Machine-learning estimates, not calculations

When a film of HfIr₃(111) (Pm-3m) on Sc₂C(0001) (P-3m1) is calculated with estimated r²SCAN+rVV10, the work of separation is 4.3 J/m².
When a film of NdZn(110) (Pm-3m) on CuInSe₂(110) (I-42d) is calculated with estimated r²SCAN+rVV10 (remark: this method failed a lab check: work of separation), the work of separation is 1.7 J/m².
We ran estimated r²SCAN+rVV10 on Pm-3m FeRh(100) on Cmc21 WP2(111) and found that its work of separation is 4.1 J/m².
When a film of Co(10-10) (P6₃/mmc) on ScPO₄(110) (I4₁/amd) is calculated with estimated r²SCAN+rVV10 (remark: this method failed a lab check: work of separation), the work of separation is 0.7 J/m².
When Pm-3m SrHg(110) on Pm-3m VTc(110) is calculated with estimated r²SCAN+rVV10, the work of separation is 2.3 J/m².
We ran estimated r²SCAN+rVV10 on a film of ScNiSb(110) (F-43m) on LaLuO₃(001) (Pnma) and found that its work of separation is 2 J/m².
When a film of LaTe(100) (Fm-3m) on SnSe₂(0001) (P-3m1) is calculated with estimated r²SCAN+rVV10 (remark: this method failed a lab check: work of separation), the work of separation is 1.5 J/m².
We ran estimated r²SCAN+rVV10 on a film of Hf₅Te₄(110) (I4/m) on Nb₃Sn(100) (Pm-3n) and found that its work of separation is 1.9 J/m².
We ran estimated r²SCAN+rVV10 on a film of Ti(10-10) (P6₃/mmc) on Ti₂C(100) (Fd-3m) and found that its work of separation is 3.8 J/m².
When a film of V₂GaC(0001) (P6₃/mmc) on BeSiN₂(010) (Pna2₁) is calculated with estimated r²SCAN+rVV10 (remark: this method failed a lab check: work of separation), the work of separation is 3.4 J/m².
We ran estimated r²SCAN+rVV10 on Al(001)/WO₂(111) (tugarinovite structure) (remark: this method has passed no lab check, and failed one on pairs that react) and found that its work of separation is 1.9 J/m².
When a film of PtGe(001) (Pnma) on K₂PtCl₄(001) (P4/mmm) is calculated with estimated r²SCAN+rVV10 (remark: this method failed a lab check: work of separation), the work of separation is 0.3 J/m².
When a film of Ir₂Si(100) (Pnma) on SnO(001) (P4/nmm) is calculated with estimated r²SCAN+rVV10 (remark: this method failed a lab check: work of separation), the work of separation is 2.1 J/m².
We ran estimated r²SCAN+rVV10 on a film of ScPt₃(111) (Pm-3m) on LaMg₂(111) (Fd-3m) and found that its work of separation is 3.3 J/m².
We ran estimated r²SCAN+rVV10 on a film of CuAu(001) (P4/mmm) on VB₂(10-12) (P6/mmm) and found that its work of separation is 4.1 J/m².
When C2/m Sr2Ru3O10(10-1) on Pnma GeSe(001) is calculated with estimated r²SCAN+rVV10 (remark: this method failed a lab check: work of separation), the work of separation is 1 J/m².
We ran estimated r²SCAN+rVV10 on a film of Co₂MnSn(111) (Fm-3m) on Ag₂BaSnSe₄(010) (I222) (remark: this method failed a lab check: work of separation) and found that its work of separation is 2.1 J/m².
When Sc(0001)/ZnTiO₃(10−14) (ilmenite structure) is calculated with estimated r²SCAN+rVV10 (remark: this method failed a lab check: a work of adhesion's change between two substrates), the work of separation is 3.2 J/m².
When Cu(001)/AlF₃(11−20) (rhombohedral trifluoride structure) is calculated with estimated r²SCAN+rVV10 (remark: this method failed a lab check: a work of adhesion's change between two substrates), the work of separation is 0.3 J/m².
When a film of ZnSnP₂(110) (I-42d) on SrO₂(001) (I4/mmm) is calculated with estimated r²SCAN+rVV10, the work of separation is 0.6 J/m².
We ran estimated r²SCAN+rVV10 on Fm-3m Ag(110) on Ama2 Sr2SnS4(010) (remark: this method failed a lab check: work of separation) and found that its work of separation is 0.8 J/m².
When a film of Ru₅Si₃(010) (Pbam) on Bi₂In₄S₉(100) (P2₁/m) is calculated with estimated r²SCAN+rVV10 (remark: this method failed a lab check: work of separation), the work of separation is 1.4 J/m².
When a film of Ni₂Si(101) (Pnma) on NiF₂(110) (P4₂/mnm) is calculated with estimated r²SCAN+rVV10 (remark: this method failed a lab check: work of separation), the work of separation is 1.1 J/m².
We ran estimated r²SCAN+rVV10 on a film of IrGe(011) (Pnma) on InSe(0001) (P6₃/mmc) (remark: this method failed a lab check: work of separation) and found that its work of separation is 0.5 J/m².
We ran estimated r²SCAN+rVV10 on a film of Li₂Se(110) (Fm-3m) on Ba₂BiSbO₆(11-20) (R-3) and found that its work of separation is 0.8 J/m².
When Ce(111)/TiAl-ended Ti₃AlC(111) (antiperovskite structure) is calculated with estimated r²SCAN+rVV10 (remark: this method has passed no lab check, and failed one on pairs that react), the work of separation is 2.8 J/m².
We ran estimated r²SCAN+rVV10 on C2221 Y3TaO7(100) on F-43m GaSb(110) and found that its work of separation is 0.6 J/m².